Rough figures, taken from calculations and perturbed at random

approximate HSE06 run on baddeleyite-type hafnium dioxide, carbon–nitrogen defect pair (C_O–N_O) (remark: the host may rearrange around C_O–N_O(+5); the host may rearrange around C_O(+6); C_O(+6) may not be converged; a level of C_O–N_O may be missing) finished: binding energy Eb (> 0 is attractive) for C_O⁶⁺ + N_O⁻ -> (C_O-N_O)⁵⁺ = 3.17 eV
approximate HSE06 run on monoclinic ZrO2 (P21/c), Y on Zr's site next to a vacancy of O finished: binding energy Eb (> 0 is attractive) for Y_Zr⁻ + V_O⁰ -> (Y_Zr-V_O)⁻ = -0.26 eV
approximate HSE06 run on 4H-carborundum (P63mc), beryllium–beryllium defect pair (Be_Si–Be_Si) (remark: Be_Si–Be_Si(0) may not be converged; Be_Si–Be_Si can rearrange into a lower defect) finished: binding energy Eb (> 0 is attractive) for Be_Si⁰ + Be_Si⁰ -> (Be_Si-Be_Si)⁰ = 0.68 eV